Machine-learning estimates, not calculations

| Compound | Method | Remark | Ideal work of separation [J/m²] |
|---|---|---|---|
| Pbam Ti9Se2(010) on P21/m TiS3(001) | ML-predicted r2SCAN+rVV10 | this method failed a lab check: work of separation | 2.9 |
| HfRu (100) [Pm3̄m] on SrMg₂Sb₂ (0001) [P3̄m1] | ML-predicted r2SCAN+rVV10 | this method failed a lab check: work of separation | 2.5 |